Estimated by a model fitted to DFT

With estimated HSE06, we obtain for the tellurium–hafnium complex (Te_Si–Hf_C) in beta-silicon carbide (remark: shallow levels aren't counted) an E(3+/2+) - E_VBM of 0.32 eV.